Machine-learning estimates for real and hypothetical materials.

ML-DFT-r2SCAN predicts that K6 Mg1 O16 Se4 [P4/mmm] has a frequency of the highest longitudinal optical (LO) mode at the Γ point of 951 1/cm.

ML-r2SCAN+U gives F10 Ni3 Sr2 [C2/m] a frequency of the highest longitudinal optical (LO) mode at the Γ point of 535 1/cm.

ML-DFT-r2SCAN predicts that B2 Ge1 Mg3 O8 [C2/m] has a frequency of the highest longitudinal optical (LO) mode at the Γ point of 1493 1/cm.

ML-DFT-r2SCAN predicts that B2 In7 S1 Sb7 Se8 [Pna2_1] has a frequency of the highest longitudinal optical (LO) mode at the Γ point of 696 1/cm.

ML-DFT-r2SCAN predicts that F2 N2 Ra3 Sr1 [Cm] has a frequency of the highest longitudinal optical (LO) mode at the Γ point of 445 1/cm.

ML-DFT-r2SCAN gives Bi1 O2 Sc1 Se1 [P2_1/m] a frequency of the highest longitudinal optical (LO) mode at the Γ point of 598 1/cm.

ML-DFT-r2SCAN gives Fe2 Li6 S3 Te3 [P1] a frequency of the highest longitudinal optical (LO) mode at the Γ point of 413 1/cm.

ML-DFT-r2SCAN gives In1 Se2 Tl1 [Cmmm] a frequency of the highest longitudinal optical (LO) mode at the Γ point of 220 1/cm.